At the ML-r2SCAN+rVV10 level, AgAl<sub>3</sub>Na<sub>2</sub>I<sub>6</sub>Cl<sub>6</sub> in P2 shows a ΔE to next CB of 0.47 eV.